Task: estimate the ML-r2SCAN+rVV10 result for the (001) surface plane of KThNb2Se3N3 (C2/m, no. 12).
Answer: ionization energy 3.53 eV

Q: What does ML-r2SCAN+rVV10 give for the (010) surface of SrNbVO6 (Fdd2)?
A: The ionization energy is 7.28 eV.

Task: estimate the ML-r2SCAN meta-GGA result for the (100) surface plane of RbLuTe2 (I4/mcm, no. 140).
Answer: ionization energy 5.19 eV

Q: What does ML-r2SCAN meta-GGA give for the (10-1) surface plane of TlCuZn12S14 (P1, no. 1)?
A: The ionization energy is 5.49 eV.

Task: estimate the ML-optB86b-vdW result for the (20-1) surface plane of SnGe2N3 (C2/m, no. 12).
Answer: ionization energy 4.87 eV

Q: What does ML-r2SCAN meta-GGA give for the (310) surface plane of Mg15SnTe16 (I-43m, no. 217)?
A: The ionization energy is 5.08 eV.

Task: estimate the ML-r2SCAN meta-GGA result for the (10-1) surface plane of ordered Mg0.5Cd0.5S (C2/m, no. 12).
Answer: ionization energy 5.75 eV

Q: What does ML-r2SCAN+rVV10 give for the (10-14) surface plane of ZnInAsSe (R3m, no. 160)?
A: The ionization energy is 5.29 eV.

Task: estimate the ML-r2SCAN+rVV10 result for the (0001) surface plane of PbBaO3 (R-3, no. 148).
Answer: ionization energy 3.90 eV

Task: estimate the ML-r2SCAN meta-GGA result for the (110) surface plane of Ba4RuNbO8 (Cm, no. 8).
Answer: ionization energy 1.93 eV

Q: What does ML-r2SCAN+rVV10 give for the (10-12) surface of ZnTe (P-3m1)?
A: The ionization energy is 5.35 eV.

Q: What does ML-r2SCAN meta-GGA give for the (0001) surface plane of Sr3SnTe4 (R-3m, no. 166)?
A: The ionization energy is 5.18 eV.

Q: What does ML-r2SCAN meta-GGA give for the (11-20) surface plane of Ho6WN6F6 (R-3, no. 148) (remark: 4f levels left out)?
A: The ionization energy is 4.00 eV.

Task: estimate the ML-r2SCAN meta-GGA result for the (11-2) surface plane of Mg2GeTa2O9 (C2/c, no. 15).
Answer: ionization energy 7.30 eV

Q: What does ML-r2SCAN+rVV10 give for the (100) surface plane of LiCuCO3 (P21/c, no. 14)?
A: The ionization energy is 4.38 eV.

Task: estimate the ML-r2SCAN meta-GGA result for the (11-20) surface plane of SrPdO3 (P63cm, no. 185).
Answer: ionization energy 4.41 eV